| Crystal | Space group | Functional | Birefringence at long wavelengths |
|---|---|---|---|
| Ba2CaCu2ZnO6 | P4/mmm | ML-r2SCAN shifted to the HSE06 gap | 0.36 |
| Rb2NaCd3Br9 | P1 | ML-r2SCAN+rVV10 shifted to the HSE06 gap | 0.0183 |
| Ba6Sb3N | P21/c | ML-r2SCAN+rVV10 shifted to the HSE06 gap | 0.083 |
| C13H18N2O6 | P-1 | ML-r2SCAN+rVV10 shifted to the HSE06 gap | 0.33 |
| RbLaNbInO6 | Pcca | ML-r2SCAN shifted to the HSE06 gap | 0.030 |
| RaCeS3 | Pnma | ML-r2SCAN+rVV10 shifted to the HSE06 gap | 0.0227 |
| SrAgBi3O6 | R3m | ML-r2SCAN shifted to the HSE06 gap with spin–orbit coupling | 0.083 |
| FrAgCl2 | Cmcm | ML-r2SCAN+rVV10 shifted to the HSE06 gap | 0.0258 |